Surrogate-model predictions

{"formula": "zinc-blende Si0.5Ge0.5", "case": "In_Ge-P_Si pair, modeled as an ordered alloy", "xc": "ML-predicted HSE", "binding energy (positive if they attract) (In_Ge(-1) + P_Si(+1) → In_Ge–P_Si(0)) [eV]": 0.72}